Surrogate-model predictions

| crystal | method | remark | work of separation [J/m²] |
|---|---|---|---|
| tetragonal Hf3Ge2(110)/monoclinic Ta6S(001) interface | estimated r²SCAN+rVV10 | - | 4.5 |
| Pm-3m YAg(110) on P2/c Lu2WO6(101) | estimated r²SCAN+rVV10 | this method failed a lab check: work of separation | 2.04 |
| Rh(111) on Mo2N(100) (anti-anatase structure) | estimated r²SCAN+rVV10 | this method has passed no lab check, and failed one on pairs that react | 4.19 |
| fcc Pb(110)/tetragonal SrCu2O2(100) interface | estimated r²SCAN+rVV10 | this method failed a lab check: work of separation | 0.86 |
| tetragonal TaO2(100)/cubic TiIr3(111) interface | estimated r²SCAN+rVV10 | - | 3.06 |
| Re(0001) deposited on TaSi2(10−11) (C40 structure) | estimated r²SCAN+rVV10 | this method has passed no lab check, and failed one on pairs that react | 4.16 |
| half-Heusler ZrCoBi(100)/tetragonal AgGaSe2(101) interface | estimated r²SCAN+rVV10 | - | 1.45 |
| Ce(111) on MoN(10−10) (δ-MoN structure) | estimated r²SCAN+rVV10 | this method has passed no lab check, and failed one on pairs that react | 3.16 |
| Pm-3m BaNbO3(100) on Pnnm CuSe2(010) | estimated r²SCAN+rVV10 | - | 1.4 |
| orthorhombic K2PtS2(001)/α-CdP2(010) interface | estimated r²SCAN+rVV10 | - | 0.78 |
| orthorhombic Zr3AlN(021)/rhombohedral Sr2NI(10-14) interface | estimated r²SCAN+rVV10 | this method failed a lab check: work of separation | 1.14 |
| tetragonal NbPd3(001)/tetragonal Ir3Si(101) interface | estimated r²SCAN+rVV10 | - | 5.33 |
| tetragonal CdSnAs2(110)/cubic GaSb(110) interface | estimated r²SCAN+rVV10 | - | 1.38 |
| Cmcm ZrSi(001) on P-31m Ta2N(10-10) | estimated r²SCAN+rVV10 | - | 3.46 |
| cubic CoSi2(111)/AuCu3-type TmIn3(110) interface | estimated r²SCAN+rVV10 | - | 2.24 |
| Im-3m K(111) on Fd-3m YIr2(100) | estimated r²SCAN+rVV10 | - | 1.41 |